# Properties predicted by machine learning for materials that may not exist (not simulated directly)

We ran an ML model of a learned potential on glassy Si$_{17.7}$Mg$_{15.4}$Ti$_{5.4}$O$_{61.5}$ and found that its mass per unit volume is 2.73 g/cc.
We ran an ML model of a learned potential on non-crystalline aluminum lanthanum tantalum titanium oxide (La/(Al+La+Ta+Ti) = 0.31, Ta/(Al+La+Ta+Ti) = 0.2, Ti/(Al+La+Ta+Ti) = 0.08) and found that its mass per unit volume is 5.42 g/cc.
We ran an ML model of a learned potential on glassy Ta$_{13.2}$Y$_{11.8}$La$_{9.7}$O$_{65.3}$ and found that its mass per unit volume is 6.09 g/cc.
We ran an ML model of a learned potential on glassy Al$_{23.7}$Ta$_{11.7}$O$_{64.7}$ and found that its mass per unit volume is 4.91 g/cc.
When amorphous Ge23Sb18Se59 is calculated with an ML model of a learned potential, the mass per unit volume is 4.70 g/cc.
When amorphous Al70Si16Sc14 oxide is calculated with an ML model of a learned potential, the mass per unit volume is 2.93 g/cc.
When amorphous Sb13Ga12Se75 is calculated with an ML model of a learned potential, the mass per unit volume is 4.72 g/cc.
We ran an ML model of a learned potential on glassy Si–Sr–O–N (24.2 at.% Si, 14.8 at.% Sr, 56.7 at.% O and 4.3 at.% N) and found that its mass per unit volume is 3.28 g/cc.
When amorphous Si91Al9 oxynitride with 19% N is calculated with an ML model of a learned potential, the mass per unit volume is 2.44 g/cc.
When glassy La–Sc–Si–O–N (17.7 at.% La, 12.7 at.% Sc, 11.8 at.% Si, 34.6 at.% O and 23.1 at.% N) is calculated with an ML model of a learned potential, the mass per unit volume is 4.86 g/cc.
We ran an ML model of a learned potential on glassy GaSiTeSe (atomic ratio Ga:Si:Te:Se = 9:21:10:60) and found that its mass per unit volume is 3.70 g/cc.
We ran an ML model of a learned potential on glassy Ti–Si–O–N (27.6 at.% Ti, 9.7 at.% Si, 38.9 at.% O and 23.8 at.% N) and found that its mass per unit volume is 4.04 g/cc.
We ran an ML model of a learned potential on glassy Al$_{17.6}$Sc$_{14.8}$Ga$_{7.6}$O$_{60}$ and found that its mass per unit volume is 3.56 g/cc.
When glassy SiAsTeSe (atomic ratio Si:As:Te:Se = 13:11:42:34) is calculated with an ML model of a learned potential, the mass per unit volume is 4.49 g/cc.
We ran an ML model of a learned potential on amorphous Ge38Ga15As6S41 and found that its mass per unit volume is 3.89 g/cc.
We ran an ML model of a learned potential on glassy GeSbTe (atomic ratio Ge:Sb:Te = 8:16:76) and found that its mass per unit volume is 5.85 g/cc.